Estimated by a model fitted to DFT

Calculations on substitutional oxygen on the nitrogen sublattice next to phosphorus at a gallium site in hexagonal GaN with estimated HSE06 yield a binding energy associated with O_N(+1) + P_Ga(0) → O_N–P_Ga(+1) of 0.97 eV.